Machine-learning estimates for real and hypothetical materials:

Crystal & Space group & Functional & Energy difference between the first and second conduction bands [eV] \\
\hline
triclinic Ge16H14O2S & P-1, no. 2 & ML-r2SCAN+rVV10 & 0.11 \\